Crystal & Space group & Method & Phonon band center [cm^-1] \\
\hline
Sc2InN3 & Cmc21 & ML-r2SCAN & 367 \\